Estimated by a model fitted to DFT

{"compound": "Al2O3", "space_group": "C2/m", "system": "Cd migration by the vacancy mechanism, θ-phase, on Al's site, paired with a vacancy of Al, charge -3", "method": "ML-estimated r2SCAN", "migration barrier [eV]": 2.35}
{"compound": "ceria (cerium dioxide)", "space_group": "Fm-3m, cubic", "system": "Zr_Ce-P_Ce", "method": "ML-estimated HSE06", "remark": "shallow levels aren't counted", "(-/3-) charge transition level above the VBM [eV]": 3.4}
{"compound": "zircon-type ZrSiO4", "system": "interstitial Lu diffusion, triply positive", "method": "estimated r2SCAN", "migration barrier [eV]": 0.81}
{"compound": "baddeleyite-type hafnia", "system": "In_Hf-Fe_Hf", "method": "ML-HSE06", "remark": "shallow levels aren't counted", "(+/0) charge transition level above the VBM [eV]": 0.55}